Learned estimates of DFT results for possibly hypothetical materials:

[ML-r²SCAN] C4Nb4Si3Ta2W2 (C2/c): reflectivity at 650 nm = 58.1 %
[ML-r²SCAN] GeRuYb2 (R-3m): reflectivity at 650 nm = 56.2 %
[ML-r²SCAN] Mo2Pt2Ta (I4/mmm): reflectivity at 650 nm = 59.4 %
[ML-r²SCAN] Ga2In5La5 (C2/m): reflectivity at 650 nm = 55.3 %
[ML-r²SCAN] LaHf2InSn (P21/m): reflectivity at 650 nm = 49.1 %
[ML-r²SCAN] Ag4Sc5Ta (P4/mmm): reflectivity at 650 nm = 52.4 %
[ML-r²SCAN] Ga4La2Pt3Rh (P-4m2): reflectivity at 650 nm = 55.9 %
[ML-r²SCAN] CaOs4Sn4 (P2_1/c): reflectivity at 650 nm = 45.7 %
[ML-r²SCAN] GeHfNiV (F-43m): reflectivity at 650 nm = 49.3 %
[ML-r²SCAN] LaMgPd6 (P4/mmm): reflectivity at 650 nm = 49.4 %
[ML-r²SCAN] Cu4Zn4Zr (I4/mmm): reflectivity at 650 nm = 62.4 %
[ML-r²SCAN] AlBPt2Y (P4/nmm): reflectivity at 650 nm = 59.8 %
[ML-r²SCAN] B4Rh3Y (P-3): reflectivity at 650 nm = 52.4 %
[ML-r²SCAN] Co2MgTi2 (P4/mbm): reflectivity at 650 nm = 55.8 %
[ML-r²SCAN] Cr2NbRh9 (P4/mmm): reflectivity at 650 nm = 69.6 %
[ML-r²SCAN] Fe2AgAl (P4/mmm): reflectivity at 650 nm = 60.6 %
[ML-r²SCAN] Ag8NiSb6Y (Cmmm): reflectivity at 650 nm = 57.9 %
[ML-r²SCAN] Ca2BiPdO6 (P21/c): reflectivity at 650 nm = 26.3 %
[ML-r²SCAN] Ir3P2Th (C2/m): reflectivity at 650 nm = 48.3 %
[ML-r²SCAN] CuGe8Ni7Ti16 (I4/m): reflectivity at 650 nm = 51.2 %
[ML-r²SCAN] HfCaPdIn (F-43m): reflectivity at 650 nm = 44.4 %
[ML-r²SCAN] Co2HfRh3 (P6/mmm): reflectivity at 650 nm = 65.6 %
[ML-r²SCAN] GaScZn2 (P4/mmm): reflectivity at 650 nm = 53.8 %
[ML-r²SCAN] Au6BaZr2 (Immm): reflectivity at 650 nm = 50.5 %
[ML-r²SCAN] AgBa4In2 (I4/mmm): reflectivity at 650 nm = 50.6 %
[ML-r²SCAN] Ca3GeNi2 (P-3m1): reflectivity at 650 nm = 54.3 %
[ML-r²SCAN] Ba2In12Zn12Zr (P4_2/nmc): reflectivity at 650 nm = 69.8 %
[ML-r²SCAN] Au3Cu25Ge2Zn10 (I-4): reflectivity at 650 nm = 77.4 %
[ML-r²SCAN] Ga5Pd4 (I4/mmm): reflectivity at 650 nm = 63.1 %
[ML-r²SCAN] Ag2ScZn6 (Immm): reflectivity at 650 nm = 66.7 %
[ML-r²SCAN] In3Ga4Fe6Rh8Au (Im-3m): reflectivity at 650 nm = 56.1 %
[ML-r²SCAN] CaNZnZr2 (P4/mmm): reflectivity at 650 nm = 47.9 %